# Neural-network predictions for real and hypothetical materials (not calculations)

We ran ML-DFT (r2SCAN) on V2Co4AlSi (R-3m) and found that its phonon-limited resistivity at 300 K is 62 μΩ cm. We ran ML-HSE06 with spin–orbit coupling on the In0.1875Al0.5Ga0.3125N/CdZnO (Cd content 6.25%) heterojunction on a (0001) GaN substrate (remark: this method failed a lab check) and found that its electron barrier from the first layer into the second is -0.56 eV. When SrZn2SbN (Cmcm) is calculated with ML-hybrid DFT (HSE06), the estimated band gap is 0.03 eV. When NaVO2(SeO4)·3H2O (P21) is calculated with ML-DFT (r2SCAN), the mean electron effective mass is 6.3 m_e.